Neural-network predictions for known or invented materials

According to ML-HSE06 + SOC, the Al$_{0.75}$Ga$_{0.25}$As$_{0.375}$Sb$_{0.625}$/InP heterojunction on a (110) InP substrate (remark: this method failed a lab check) has an electron barrier from the first layer into the second layer of -0.6 eV.
At the ML-HSE06 + SOC level, Zn0.3125Cd0.6875Se/Al0.6875Ga0.3125As0.3125Sb0.6875 on InAs(001) (remark: this method failed a lab check) shows an electron barrier from the first layer into the second layer of 1.0 eV.
At the ML-HSE06 + SOC level, the Al$_{0.25}$Ga$_{0.75}$As$_{0.8125}$P$_{0.1875}$/In$_{0.0625}$Al$_{0.9375}$As$_{0.9375}$P$_{0.0625}$ heterojunction on a (001) InP substrate (remark: this method failed a lab check) shows an electron barrier from the first layer into the second layer of 0.1 eV.
At the ML-HSE06 + SOC level, Si0.84375Ge0.15625/Si0.8125Ge0.1875 on Si(001) (remark: this method failed a lab check) shows an electron barrier from the first layer into the second layer of 0.0 eV.
According to ML-HSE06 + SOC, the InAs$_{0.125}$P$_{0.875}$/In$_{0.6875}$Ga$_{0.3125}$As$_{0.25}$P$_{0.75}$ heterojunction on a (110) InP substrate (remark: this method failed a lab check) has an electron barrier from the first layer into the second layer of -0.1 eV.
At the ML-HSE06 + SOC level, the In$_{0.6875}$Ga$_{0.3125}$Sb/In$_{0.125}$Al$_{0.875}$Sb heterojunction on a (001) In$_{0.125}$Al$_{0.875}$Sb substrate (remark: this method failed a lab check) shows an electron barrier from the first layer into the second layer of 0.8 eV.
At the ML-HSE06 + SOC level, the In$_{0.6875}$Ga$_{0.3125}$As/GaAs heterojunction on a (001) GaAs substrate (remark: this method failed a lab check) shows an electron barrier from the first layer into the second layer of 0.5 eV.
At the ML-HSE06 + SOC level, the GaAs/Al$_{0.0625}$Ga$_{0.9375}$As$_{0.5625}$P$_{0.4375}$ heterojunction on a (001) AlP$_{0.6875}$Sb$_{0.3125}$ substrate (remark: this method failed a lab check) shows an electron barrier from the first layer into the second layer of 0.3 eV.
At the ML-HSE06 + SOC level, the Al$_{0.25}$Ga$_{0.75}$As$_{0.5}$Sb$_{0.5}$/In$_{0.6875}$Ga$_{0.3125}$As heterojunction on a (001) GaAs substrate (remark: this method failed a lab check) shows an electron barrier from the first layer into the second layer of -0.8 eV.
According to ML-HSE06 + SOC, In0.6875Al0.3125As/AlAs on InSb(001) (remark: this method failed a lab check) has an electron barrier from the first layer into the second layer of 0.4 eV.
According to ML-HSE06 + SOC, the Al$_{0.125}$Ga$_{0.875}$As$_{0.625}$Sb$_{0.375}$/AlAs heterojunction on a (001) GaAs substrate (remark: this method failed a lab check) has an electron barrier from the first layer into the second layer of -0.1 eV.
According to ML-HSE06 + SOC, the ZnS$_{0.3125}$Se$_{0.6875}$/Si$_{0.125}$Ge$_{0.875}$ heterojunction on a (110) AlP$_{0.8125}$Sb$_{0.1875}$ substrate (remark: this method failed a lab check) has an electron barrier from the first layer into the second layer of -0.1 eV.
According to ML-HSE06 + SOC, the Al$_{0.375}$Ga$_{0.625}$P/In$_{0.25}$Ga$_{0.75}$As heterojunction on a (110) GaP substrate (remark: this method failed a lab check) has an electron barrier from the first layer into the second layer of -0.3 eV.
According to ML-HSE06 + SOC, Al0.8125Ga0.1875As/Hg0.1875Zn0.375Mg0.4375S0.4375Se0.5625 on Al0.4375Ga0.5625P(001) (remark: this method failed a lab check) has an electron barrier from the first layer into the second layer of -0.2 eV.
At the ML-HSE06 + SOC level, the Al$_{0.125}$Ga$_{0.875}$As$_{0.375}$Sb$_{0.625}$/AlAs heterojunction on a (110) In$_{0.325}$Ga$_{0.675}$As substrate (remark: this method failed a lab check) shows an electron barrier from the first layer into the second layer of 0.0 eV.
At the ML-HSE06 + SOC level, the In$_{0.875}$Ga$_{0.125}$P/In$_{0.5}$Ga$_{0.5}$As heterojunction on a (001) AlAs$_{0.5625}$Sb$_{0.4375}$ substrate (remark: this method failed a lab check) shows an electron barrier from the first layer into the second layer of -0.3 eV.
At the ML-HSE06 + SOC level, the GaP/In$_{0.4375}$Ga$_{0.5625}$P heterojunction on a (110) AlAs$_{0.0625}$P$_{0.9375}$ substrate (remark: this method failed a lab check) shows an electron barrier from the first layer into the second layer of -0.2 eV.
According to ML-HSE06 + SOC, the Mg$_{0.3125}$Zn$_{0.6875}$O/Al$_{0.375}$Ga$_{0.625}$N heterojunction on a (0001) GaN substrate (remark: this method failed a lab check) has an electron barrier from the first layer into the second layer of 0.4 eV.
At the ML-HSE06 + SOC level, the Hg$_{0.6875}$Cd$_{0.3125}$Te/Hg$_{0.4375}$Mg$_{0.5625}$Te heterojunction on a (001) CdS$_{0.1875}$Te$_{0.8125}$ substrate (remark: this method failed a lab check) shows an electron barrier from the first layer into the second layer of 0.8 eV.
At the ML-HSE06 + SOC level, In0.5625Ga0.4375As0.1875P0.75Sb0.0625/CdS0.875Te0.125 on GaAs(001) (remark: this method failed a lab check) shows an electron barrier from the first layer into the second layer of -0.5 eV.
At the ML-HSE06 + SOC level, the Si$_{0.75}$Ge$_{0.125}$Sn$_{0.125}$/Si$_{0.59375}$Ge$_{0.40625}$ heterojunction on a (001) Ge substrate (remark: this method failed a lab check) shows an electron barrier from the first layer into the second layer of 0.0 eV.
At the ML-HSE06 + SOC level, the In$_{0.75}$Al$_{0.25}$P/Zn$_{0.4375}$Cd$_{0.3125}$Mg$_{0.25}$S$_{0.1875}$Se$_{0.8125}$ heterojunction on a (001) InP substrate (remark: this method failed a lab check) shows an electron barrier from the first layer into the second layer of -0.2 eV.
According to ML-HSE06 + SOC, the Zn$_{0.4375}$Mg$_{0.5625}$Se/In$_{0.9375}$Ga$_{0.0625}$As$_{0.5}$P$_{0.5}$ heterojunction on a (001) InP substrate (remark: this method failed a lab check) has an electron barrier from the first layer into the second layer of -0.8 eV.
According to ML-HSE06 + SOC, the Si$_{0.9375}$Ge$_{0.0625}$/GaAs heterojunction on a (110) GaAs substrate (remark: this method failed a lab check) has an electron barrier from the first layer into the second layer of 0.4 eV.